Surrogate-model predictions

ML-predicted r2SCAN+rVV10 run on Pm-3m HfRu(111) on Fm-3m ScAs(100) finished: work of separation = 2.67 J m⁻²
ML-predicted r2SCAN+rVV10 run on ScSe(100) (Fm-3m)/ScGe2(021) (Cmcm) finished: work of separation = 1.34 J m⁻²
ML-predicted r2SCAN+rVV10 run on P63/mmc Be(0001) on Pnma NiSi(001) finished: work of separation = 2.85 J m⁻²
ML-predicted r2SCAN+rVV10 run on Ti5Al2C3(0001) (R-3m)/TaP(103) (I4_1md) finished: work of separation = 4.22 J m⁻²
ML-predicted r2SCAN+rVV10 run on Pm-3m Cu3Au(111) on F-43m CdTe(111)A (remark: this method failed a lab check: work of separation) finished: work of separation = 1.05 J m⁻²
ML-predicted r2SCAN+rVV10 run on Mg(0001)–La2O3(0001) interface (remark: this method failed a lab check: a work of adhesion's change between two substrates) finished: work of separation = 0.63 J m⁻²
ML-predicted r2SCAN+rVV10 run on P2O5(100) (Pnma)/SiO2(100) (I-42d) finished: work of separation = 1.16 J m⁻²
ML-predicted r2SCAN+rVV10 run on CoSn2(101) (I4/mcm)/SrS(100) (Fm-3m) (remark: this method failed a lab check: work of separation) finished: work of separation = 0.46 J m⁻²
ML-predicted r2SCAN+rVV10 run on Fm-3m Li3Sb(111) on P42/mnm MgH2(101) finished: work of separation = 0.58 J m⁻²
ML-predicted r2SCAN+rVV10 run on CoAl(110) on WSi2(001) (molybdenum disilicide structure) (remark: this method has passed no lab check, and failed one on pairs that react) finished: work of separation = 3.8 J m⁻²
ML-predicted r2SCAN+rVV10 run on PtGe(101) (Pnma)/Sb2Te2Se(0001) (R-3m) (remark: this method failed a lab check: work of separation) finished: work of separation = 0.77 J m⁻²
ML-predicted r2SCAN+rVV10 run on LaNi2(100) (Fd-3m)/NdAlO3(10-14) (R-3c) (remark: this method failed a lab check: work of separation) finished: work of separation = 1.81 J m⁻²
ML-predicted r2SCAN+rVV10 run on Pt2Si(112) (I4/mmm)/Na(100) (Im-3m) finished: work of separation = 1.96 J m⁻²
ML-predicted r2SCAN+rVV10 run on NaI(100) (Fm-3m)/HfGeO4(001) (I4_1/a) finished: work of separation = 0.26 J m⁻²
ML-predicted r2SCAN+rVV10 run on YSF(0001) (P6_3/mmc)/TlInS2(0001) (P6_3/mmc) finished: work of separation = 0.43 J m⁻²
ML-predicted r2SCAN+rVV10 run on Fm-3m Ir(110) on P42/mnm IrO2(100) finished: work of separation = 3.23 J m⁻²
ML-predicted r2SCAN+rVV10 run on HfTe3(001) (P2_1/m)/RbDyS2(10-14) (R-3m) (remark: this method failed a lab check: work of separation) finished: work of separation = 0.41 J m⁻²
ML-predicted r2SCAN+rVV10 run on CaSO4(100) (Cmcm)/Ge4As2Te7(0001) (R-3m) finished: work of separation = 0.24 J m⁻²
ML-predicted r2SCAN+rVV10 run on LaRh(010) (Cmcm)/Ni3Ge(100) (Pm-3m) finished: work of separation = 3.11 J m⁻²
ML-predicted r2SCAN+rVV10 run on Pt3Sn(111)–Nb-terminated NbB2(0001) interface (remark: this method has passed no lab check, and failed one on pairs that react) finished: work of separation = 4.93 J m⁻²
ML-predicted r2SCAN+rVV10 run on YSi(010) (Cmcm)/Li(100) (Im-3m) finished: work of separation = 1.19 J m⁻²
ML-predicted r2SCAN+rVV10 run on ZnSe2(100) (Pa-3)/PbTe(100) (Fm-3m) finished: work of separation = 0.6 J m⁻²
ML-predicted r2SCAN+rVV10 run on P-3m1 SiTe2(0001) on R-3m YOF(0001) (remark: this method failed a lab check: work of separation) finished: work of separation = 0.34 J m⁻²
ML-predicted r2SCAN+rVV10 run on Rh(100) (Fm-3m)/MgCu2(110) (Fd-3m) finished: work of separation = 3.94 J m⁻²
ML-predicted r2SCAN+rVV10 run on PdCu3(100) (Pm-3m)/Al(110) (Fm-3m) finished: work of separation = 3.39 J m⁻²
ML-predicted r2SCAN+rVV10 run on Fd-3m ZrMo2(100) on Pnma Ca2Ge(001) (remark: this method failed a lab check: work of separation) finished: work of separation = 2.08 J m⁻²
ML-predicted r2SCAN+rVV10 run on K3Sb(0001) (P6_3/mmc)/TiS2(0001) (P-3m1) finished: work of separation = 0.81 J m⁻²
ML-predicted r2SCAN+rVV10 run on Ta2B(001) (I4/mcm)/LiH(100) (Fm-3m) (remark: this method failed a lab check: work of separation) finished: work of separation = 1.55 J m⁻²
ML-predicted r2SCAN+rVV10 run on I41/amd Mo2N(101) on Fm-3m RbI(110) (remark: this method failed a lab check: work of separation) finished: work of separation = 0.48 J m⁻²
ML-predicted r2SCAN+rVV10 run on RuAl(110) (Pm-3m)/VRh3(110) (Pm-3m) finished: work of separation = 4.48 J m⁻²
ML-predicted r2SCAN+rVV10 run on Nb4O5(100) (P4_2/nmc)/Ni(100) (Fm-3m) finished: work of separation = 3.78 J m⁻²
ML-predicted r2SCAN+rVV10 run on Zr3Te(110) (I-4)/TiB2(10-11) (P6/mmm) finished: work of separation = 4.16 J m⁻²